According to ML-r²SCAN, the (0001) surface of NaTaTeO6 [P312] has an ionization potential of 6.69 eV. According to ML-HSE06 with spin–orbit coupling, the interface of AlxGa1−xSb (x = 0.6875) with Al0.5625Ga0.4375As0.4375Sb0.5625 grown on InP(001) (remark: this method failed a lab check) has an electron barrier from the first layer into the second of 0.14 eV. At the ML model of the study of adsorption in HSE06+D4 (starting from r2SCAN's structures) level, the AgCaIn2 (010) surface [Cmcm] shows an adsorption energy of H by HSE06+D4 of 0.00 eV. According to an ML model of the study of adsorption in HSE06 (starting from r2SCAN+rVV10's structures), the Pd5Pt6Zn (010) surface [Immm] has an adsorption energy of CO by HSE06 of -1.97 eV.